Surrogate-model predictions

| compound | space group | system | functional | migration barrier [eV] |
|---|---|---|---|---|
| GaAs | F-43m | Bi migration by the interstitial mechanism, zinc-blende, charge -1 | ML-predicted r2SCAN meta-GGA | 0.96 |
| β-Ga$_{2}$O$_{3}$ | - | Pt diffusing interstitially, q=+4 | estimated r2SCAN meta-GGA | 1.69 |
| zircon-type ZrSiO$_{4}$ | - | vanadium diffusing interstitially, q=+3 | ML-r2SCAN meta-GGA | 0.59 |
| β-Si$_{3}$N$_{4}$ | - | Sb diffusing interstitially, q=-1 | ML-estimated r2SCAN meta-GGA | 0.3 |
| Ag | Fm-3m | Sc migration by the vacancy mechanism, fcc, on Ag's site, paired with a vacancy of Ag | ML-r2SCAN meta-GGA | 0.67 |
| zinc-blende AlAs | - | He diffusing interstitially, q=0 | ML-predicted HSE06 hybrid DFT | 0.82 |
| bixbyite Y$_{2}$O$_{3}$ | - | Pt diffusing interstitially, q=+4 | surrogate r2SCAN meta-GGA | 2.02 |
| rock-salt TiN | - | W–vacancy pair moving on the N sublattice | ML-r2SCAN meta-GGA | 3.67 |
| fluorite-type CaF$_{2}$ | - | Re diffusing interstitially, q=+1 | ML-estimated r2SCAN meta-GGA | 2.11 |
| orthorhombic Si$_{2}$N$_{2}$O | - | C–vacancy pair moving on the N sublattice, q=0 | surrogate r2SCAN meta-GGA | 4.6 |
| zinc-blende GaP | - | Nb–vacancy pair moving on the Ga sublattice, q=-1 | ML-estimated HSE06 hybrid DFT | 2.23 |
| 3C-SiC | - | Mg diffusing interstitially, q=0 | estimated HSE06 hybrid DFT | 1.81 |
| ZnTe | F-43m | Al migration by the interstitial mechanism, zinc-blende, charge +3 | surrogate r2SCAN meta-GGA | 1.19 |
| zinc-blende InP | - | Ge diffusing interstitially, q=0 | estimated r2SCAN meta-GGA | 0.79 |
| zinc-blende BN | - | Re–vacancy pair moving on the B sublattice, q=-3 | ML-predicted r2SCAN meta-GGA | 3.84 |
| Cu2O | Pn-3m | C migration by the interstitial mechanism, cuprite, charge +2 | ML-r2SCAN meta-GGA | 0.93 |
| zinc-blende BAs | - | Sb diffusing interstitially, q=-1 | surrogate r2SCAN meta-GGA | 1.45 |
| zinc-blende ZnS | - | Bi diffusing interstitially, q=+2 | ML-predicted HSE06 hybrid DFT | 1.05 |
| diamond-cubic Si | - | Re–vacancy pair moving on the Si sublattice, q=0 | ML-HSE06 hybrid DFT | 1.97 |
| zinc-blende CdTe | - | P diffusing interstitially, q=-1 | surrogate r2SCAN meta-GGA | 0.72 |
| corundum Al$_{2}$O$_{3}$ | - | P–vacancy pair moving on the O sublattice, q=+1 | ML-predicted r2SCAN meta-GGA | 2.73 |
| In2O3 | Ia-3 | Ta migration by the vacancy mechanism, bixbyite, on In's site, paired with a vacancy of In, charge -2 | surrogate r2SCAN meta-GGA | 2.93 |
| YF3 | Pnma | Cu migration by the interstitial mechanism, orthorhombic, charge +1 | ML-predicted r2SCAN meta-GGA | 1.08 |
| bixbyite Sc$_{2}$O$_{3}$ | - | S diffusing interstitially, q=-2 | ML-r2SCAN meta-GGA | 1.85 |